{"formula": "Hf6FeTe2", "sg": "P-62m", "xc": "ML-r2SCAN", "ħω_p [eV]": 3.06}
{"formula": "VNi2Sb5Se13", "sg": "P4/mmm", "xc": "ML-r2SCAN+rVV10", "ħω_p [eV]": 1.48}
{"formula": "Ni2MnMg", "sg": "Fm-3m", "xc": "ML-r2SCAN", "ħω_p [eV]": 6.40}
{"formula": "Hf4NiAlRh2", "sg": "P1", "xc": "ML-r2SCAN", "ħω_p [eV]": 2.26}